A fitted model's guesses for known or invented materials

glassy La/Ti-doped ZrO₂ (18 cation % La and 5 cation % Ti)
functional: ML-r²SCAN+rVV10
remark: a learned potential made the glass
formation energy E_f: -3.69 eV atom⁻¹

glassy Si-Li-O (cation ratio Si:Li = 73:27)
functional: ML-r²SCAN+rVV10
remark: a learned potential made the glass
formation energy E_f: -2.88 eV atom⁻¹

glassy zirconium-boron (48 at.% Zr and 52 at.% B)
functional: ML-DFT-r2SCAN
remark: a learned potential made the glass
formation energy E_f: -0.47 eV atom⁻¹

amorphous Ra61Te39 oxide
functional: ML-r²SCAN+rVV10
remark: a learned potential made the glass
formation energy E_f: -2.14 eV atom⁻¹

glassy La-Ti-Al-Zn-O (cation ratio La:Ti:Al:Zn = 63:24:10:3)
functional: ML-r²SCAN+rVV10
remark: a learned potential made the glass
formation energy E_f: -3.58 eV atom⁻¹

amorphous Ge29As17Se54
functional: ML-r²SCAN+rVV10
remark: a learned potential made the glass
formation energy E_f: -0.13 eV atom⁻¹

glassy Si-Ti-Ge-Ba-O (cation ratio Si:Ti:Ge:Ba = 53:27:15:5)
functional: ML-r²SCAN+rVV10
remark: a learned potential made the glass
formation energy E_f: -2.89 eV atom⁻¹

glassy Mg/Al-doped HfO₂ (15 cation % Mg and 3 cation % Al)
functional: ML-r²SCAN+rVV10
remark: a learned potential made the glass
formation energy E_f: -3.64 eV atom⁻¹

melt-quenched amorphous zirconium-silicon (84 at.% Zr and 16 at.% Si)
functional: ML-DFT-r2SCAN
remark: a learned potential made the glass
formation energy E_f: -0.22 eV atom⁻¹

amorphous N44Si39B17 at 2.738 g/cm³
functional: ML-r²SCAN+rVV10
remark: a learned potential made the glass
formation energy E_f: -0.73 eV atom⁻¹

glassy Si-Al-B-Ca-O (cation ratio Si:Al:B:Ca = 42:20:20:18)
functional: ML-r²SCAN+rVV10
remark: a learned potential made the glass
formation energy E_f: -3.02 eV atom⁻¹

amorphous H31Si43Ca26 at 2.455 g/cm³
functional: ML-r²SCAN+rVV10
remark: a learned potential made the glass
formation energy E_f: -0.20 eV atom⁻¹

melt-quenched amorphous cobalt-iron-boron (41 at.% Co, 38 at.% Fe and 21 at.% B)
functional: ML-DFT-r2SCAN
remark: a learned potential made the glass
formation energy E_f: 0.00 eV atom⁻¹

glassy W-doped P₂O₅ (19 cation % W)
functional: ML-r²SCAN+rVV10
remark: a learned potential made the glass
formation energy E_f: -2.21 eV atom⁻¹

glassy bismuth-arsenic-tellurium (24 at.% Bi, 34 at.% As and 42 at.% Te)
functional: ML-r²SCAN+rVV10
remark: a learned potential made the glass
formation energy E_f: 0.00 eV atom⁻¹

glassy ITZO (In:Zn:Sn = 61:35:4)
functional: ML-r²SCAN+rVV10
remark: a learned potential made the glass
formation energy E_f: -1.70 eV atom⁻¹

melt-quenched amorphous barium-cobalt-molybdenum (81 at.% Ba, 10 at.% Co and 9 at.% Mo)
functional: ML-DFT-r2SCAN
remark: a learned potential made the glass
formation energy E_f: 0.04 eV atom⁻¹

glassy (Sn₀.₇₅Zr₀.₂₅)O₂
functional: ML-r²SCAN+rVV10
remark: a learned potential made the glass
formation energy E_f: -2.21 eV atom⁻¹

amorphous Zr91H9 at 2.618 g/cm³
functional: ML-r²SCAN+rVV10
remark: a learned potential made the glass
formation energy E_f: 0.13 eV atom⁻¹

amorphous B80Al20 oxynitride with 17% N
functional: ML-r²SCAN+rVV10
remark: a learned potential made the glass
formation energy E_f: -2.33 eV atom⁻¹

amorphous Si85Ba15 oxynitride with 36% N
functional: ML-r²SCAN+rVV10
remark: a learned potential made the glass
formation energy E_f: -2.29 eV atom⁻¹

glassy Si:H (20 at.% H, ρ = 2.450 g/cm³)
functional: ML-r²SCAN+rVV10
remark: a learned potential made the glass
formation energy E_f: 0.27 eV atom⁻¹

glassy W-Al-O (cation ratio W:Al = 63:37)
functional: ML-r²SCAN+rVV10
remark: a learned potential made the glass
formation energy E_f: -2.49 eV atom⁻¹

glassy germanium-tellurium-selenium (22 at.% Ge, 30 at.% Te and 48 at.% Se)
functional: ML-r²SCAN+rVV10
remark: a learned potential made the glass
formation energy E_f: -0.08 eV atom⁻¹